# Surrogate-model predictions for materials that may not exist (not simulated directly)

Within ML-r2SCAN meta-GGA, a neutral S vacancy in Li2GaS3 (space group Cc) (S-rich) is found to have a formation energy of 0.47 eV.
amorphous Sb19Ge27In14Te40 was studied in ML-r2SCAN with HSE06's shift (remark: a learned potential made the glass; this method failed a lab check), where its predicted band gap energy by the Tauc method equals 0.31 eV.
Si2N2O(010) with a cubic LaAlO3(110) overlayer, coincidence cell 3 was studied in ML-r2SCAN+rVV10 (remark: this method failed a lab check), where its work of interfacial separation equals 2.57 J m-2.
Within ML-r2SCAN meta-GGA, monoclinic Y3AlSi5ON10 (space group P2) is found to have an E_form of -1.72 eV/atom.
cubic IrNi3 (space group Pm-3m) was studied in ML-r2SCAN meta-GGA, where its electrical resistivity at 300 K equals 8.9 uOhm cm.
Ga(NH3)2Cl3 (space group C2/m) was studied in ML-HSE06 hybrid DFT, where its predicted VBM–CBM gap equals 5.11 eV.
Within ML-r2SCAN+rVV10 with HSE06 band edges, interstitial Se (Se_i) in monoclinic Cd3Se2S (space group Cc) (in the growth regime where the defect forms most readily) (remark: further charges may be stable) is found to have an E_form (EF at midgap) of 1.72 eV.
glassy Hf19.4Al8.3Ti6.9O65.3 was studied in ML-r2SCAN with HSE06's shift (remark: a learned potential made the glass; this method failed a lab check), where its predicted band gap energy by the Tauc method equals 4.31 eV.